Formula; Space group; Theory; Result
Zr3Ni5Bi4; Pm; ML-r2SCAN; B/G ratio 2.5
ScTiInGaRu4; C2/m; ML-r2SCAN; C12 136 GPa